Machine-learning estimates for real and hypothetical materials:

[ML-r²SCAN+rVV10] single-layer WSe2 supported on VS2: unrelaxed W_sep = 0.35 J m⁻²
[ML-r²SCAN+rVV10] monolayer PdSe2 on As(01-12): unrelaxed W_sep = 0.35 J m⁻²
[ML-r²SCAN+rVV10] monolayer GeSe on Re(0001): unrelaxed W_sep = 2.69 J m⁻²
[ML-r²SCAN+rVV10] single-layer GeSe supported on Bi(01-12): unrelaxed W_sep = 0.44 J m⁻²
[ML-r²SCAN+rVV10] monolayer SnO on As(0001): unrelaxed W_sep = 0.22 J m⁻²
[ML-r²SCAN+rVV10] single-layer HfSe2 supported on Co(10-10): unrelaxed W_sep = 1.08 J m⁻²
[ML-r²SCAN+rVV10] monolayer SnS2 on Mg(0001): unrelaxed W_sep = 7.94 J m⁻²
[ML-r²SCAN+rVV10] single-layer GaS supported on Os(10-10): unrelaxed W_sep = 1.32 J m⁻²